Estimates, from a fitted model

# ML-estimated thermal conductivity k [W/(cm K)]; ML-estimated formation energy [eV/atom]
Fe₂LiP₂ | 0.080 -0.62
S₄Sc₂Se₄ZnZr₂ | 0.0135 -1.67
Li2GeS3 | 0.0423 -1.04
CoLa₃Se₆ | 0.0099 -1.79
Al2NiSe4 (Fd-3m) | 0.0275 -0.89
Ag₃S₄Sb | 0.00487 -0.17
Ca₂P₇Rh₁₂ | 0.097 -0.88
CoKTe₂ | 0.0276 -0.55